Estimated by a model fitted to DFT

[surrogate r2SCAN+rVV10] TiSi2(010) [Cmcm] deposited on cubic RbCl(100) (remark: this method failed a lab check: work of separation): ideal work of separation = 0.31 J m-2
[surrogate r2SCAN+rVV10] monoclinic Ni3Sn4(001) deposited on orthorhombic ZnCl2(010) (remark: this method failed a lab check: work of separation): ideal work of separation = 0.74 J m-2
[surrogate r2SCAN+rVV10] bct In(110) deposited on cubic NiAl(110): ideal work of separation = 1.88 J m-2
[surrogate r2SCAN+rVV10] cubic LaSn3(100) deposited on cubic ScPd3(100): ideal work of separation = 3.05 J m-2
[surrogate r2SCAN+rVV10] Cu3Au-type VIr3(111) deposited on tetragonal MgF2(101) (remark: this method failed a lab check: work of separation): ideal work of separation = 1.08 J m-2
[surrogate r2SCAN+rVV10] hexagonal Cr2AlC(0001) deposited on cubic VN(100): ideal work of separation = 3.38 J m-2
[surrogate r2SCAN+rVV10] tetragonal Rb2HgO2(101) deposited on monoclinic ZrO2(110): ideal work of separation = 1.14 J m-2
[surrogate r2SCAN+rVV10] tetragonal BaO2(001) deposited on orthorhombic Sb2S3(100): ideal work of separation = 0.3 J m-2
[surrogate r2SCAN+rVV10] cubic CoAl2O4(100) deposited on t-ZrO2(001): ideal work of separation = 2.33 J m-2
[surrogate r2SCAN+rVV10] tetragonal NbRu(111) deposited on hexagonal Be(0001): ideal work of separation = 4.62 J m-2
[surrogate r2SCAN+rVV10] trigonal ZrSe2(0001) deposited on rhombohedral RbHoO2(10-11): ideal work of separation = 0.33 J m-2
[surrogate r2SCAN+rVV10] P63/mmc Ti2AlC(0001) on Cmcm AgCuS(010) (remark: this method failed a lab check: work of separation): ideal work of separation = 3.57 J m-2
[surrogate r2SCAN+rVV10] CuAu-I-type MnPt(001) deposited on cubic LuMg(100): ideal work of separation = 3.57 J m-2
[surrogate r2SCAN+rVV10] P63/mmc TaS2(0001) on Pca21 ZrO2(210) (remark: this method failed a lab check: work of separation): ideal work of separation = 0.49 J m-2
[surrogate r2SCAN+rVV10] cubic ZrRu(111) deposited on bct In(110): ideal work of separation = 3.55 J m-2
[surrogate r2SCAN+rVV10] cubic PtSn2(111) deposited on orthorhombic ScAlN2(010) [wurtzite (10-10)] (remark: this method failed a lab check: work of separation): ideal work of separation = 1.31 J m-2